Estimated by a model fitted to DFT

- α-Al2O3, one Sr atom in place of a host Al atom as a nearest neighbour of interstitial Co: ML-estimated HSE06 binding energy of the -2 complex 0.15 eV
- zinc-blende SiC, single Pd atom replacing Si paired with the Sb-on-Si substitution at nearest-neighbour distance: surrogate HSE06 binding energy (Fermi level at the conduction band's bottom) 0.75 eV
- monoclinic HfO2, interstitial Na and the N_O substitutional defect side by side: ML-HSE06 binding energy (positive if they attract) (N_O(+2) + Na_i(+1) → N_O–Na_i(+3)) -0.39 eV
- cassiterite (SnO2), complex of Al substituting for Sn and C occupying one O site at nearest-neighbour separation: estimated HSE06 stabilization energy of the pair in Al_Sn(-1) + C_O(+2) → Al_Sn–C_O(+1) 1.57 eV
- wurtzite AlN, substitutional Cl on the N site adjacent to the Ni interstitial: estimated HSE06 binding energy (positive if they attract) (Cl_N(0) + Ni_i(-1) → Cl_N–Ni_i(-1)) 0.93 eV
- germanium, Ni_i interstitial next to an extra, interstitial O atom: ML-estimated HSE06 neutral complex dissociation energy 0.37 eV
- rock-salt MgO, Ga at a site normally held by Mg directly beside one Ni atom in place of a host Mg atom: surrogate HSE06 binding energy for Ga_Mg(+1) + Ni_Mg(+1) → Ga_Mg–Ni_Mg(+2) -0.37 eV
- monoclinic ZrO2, In on Zr's site next to W on Zr's site: ML-estimated HSE06 binding energy when E_F lies at the conduction band's bottom -0.11 eV
- α-quartz SiO2, first-neighbour pair formed by Al substituting for Si and an interstitial Si atom: ML-estimated HSE06 energy gain upon Al_Si(-1) + Si_i(0) → Al_Si–Si_i(-1) 0.65 eV
- beta-Ga2O3 (space group C2/m), Mg-on-Ga substitution and Na substituting for Ga side by side: surrogate HSE06 binding energy in the neutral charge state 0.81 eV
- ZB GaAs, S on As's site next to interstitial C: estimated HSE06 reaction energy gain for S_As(+1) + C_i(0) → S_As–C_i(+1) 0.43 eV
- rutile GeO2 (space group P42/mnm), Al on Ge's site next to Li on Ge's site: ML-HSE06 binding energy (positive if they attract) (Al_Ge(-1) + Li_Ge(0) → Al_Ge–Li_Ge(-1)) 0.4 eV
- 2H-WSe2, Hf occupying one W site in the first coordination shell of W at a site normally held by Se: ML-estimated HSE06 binding energy associated with Hf_W(0) + W_Se(0) → Hf_W–W_Se(0) 0.13 eV
- diamond, nitrogen atom occupying a carbon site next to a cobalt interstitial: surrogate HSE06 binding energy (positive if they attract) (Fermi level at mid-gap) 0.75 eV
- bixbyite In2O3, single Fe interstitial and an interstitial H atom side by side: ML-HSE06 binding energy associated with Fe_i(+2) + H_i(+1) → Fe_i–H_i(+3) -0.5 eV
- silicon, Ag on Si's site next to S on Si's site: ML-HSE06 defect-pair binding energy for Ag_Si(0) + S_Si(+2) → Ag_Si–S_Si(+2) 1.42 eV
- wurtzite GaN, substitutional Nb on the Ga sublattice paired with interstitial F: ML-predicted HSE06 binding energy with the Fermi level at the valence band's top -0.09 eV
- Hf0.5Zr0.5O2 in hafnia's polar orthorhombic form, with Hf and Zr in alternate (001) planes, Sr at a site normally held by Hf immediately neighbouring substitutional Ag on the Zr site: ML-estimated HSE06 pair binding energy at total charge 0 1.06 eV
- zinc-blende GaSb, S on Sb's site next to Sr on Ga's site: ML-estimated HSE06 complex binding energy for total charge 0 1.02 eV
- bulk hexagonal BN, complex of a Mg atom occupying a B site and substitutional Na on the B sublattice: ML-HSE06 energy released by the reaction Mg_B(0) + Na_B(0) → Mg_B–Na_B(0) 2.26 eV
- Si2N2O (space group Cmc21), V_O-Fe_i pair: ML-estimated HSE06 binding energy of the pair in charge state -2 2.23 eV
- antiferrodistortive SrTiO3, Na on the Ti site paired with an extra, interstitial Be atom: surrogate HSE06 binding energy (positive if they attract) (Na_Ti(-1) + Be_i(+2) → Na_Ti–Be_i(+1)) 0.29 eV
- wurtzite BeO, Ta_Be substitutional defect immediately neighbouring the F_O substitutional defect: ML-estimated HSE06 stabilization energy of the pair in F_O(-3) + Ta_Be(-1) → F_O–Ta_Be(-4) 2.76 eV
- β-Si3N4 (space group P63/m), V_Si-Cr_i complex: surrogate HSE06 neutral binding energy 7.86 eV
- zinc-blende InP, Nb on In's site next to Sc on In's site: surrogate HSE06 binding energy for all-neutral constituents 0.03 eV
- A-type La2O3, complex of cadmium substituting for lanthanum and an yttrium atom occupying a lanthanum site: ML-predicted HSE06 binding energy of the +1 complex 0.31 eV
- alpha-SnO (space group P4/nmm), complex of Fe substituting for Sn and Hf at a Sn site: ML-predicted HSE06 binding energy (positive if they attract) (Fe_Sn(+1) + Hf_Sn(0) → Fe_Sn–Hf_Sn(+1)) 0.12 eV
- cuprite Cu2O, Be-on-Cu substitution and one N atom in place of a host O atom on neighbouring sites: surrogate HSE06 charge-neutral pair binding energy 2.06 eV
- rutile (TiO2), first-neighbour pair formed by substitutional Mo on the Ti site and Ag on the Ti sublattice: ML-HSE06 neutral complex dissociation energy 3.87 eV